# A fitted model's guesses (not simulated directly)

[ML-RPBE] cubic CuZn3Se4 (100) (P-43m): ΔE_H (RPBE) = 0.1 eV